formula  functional  interfacial energy per unit area (γ_int) [J m-2]
Mo8P5 on Si(111), with segregated S  ML-DFT-r2SCAN  0.76